Estimated by a model fitted to DFT

crystal; functional; remark; work of separation [J/m²]
Na(110) on SrMoO4(112) (scheelite structure); estimated r2SCAN+rVV10; this method failed a lab check: a work of adhesion's change between two substrates; 0.66
Y(0001)/B-terminated HfB2(0001) interface; estimated r2SCAN+rVV10; this method has passed no lab check, and failed one on pairs that react; 5.27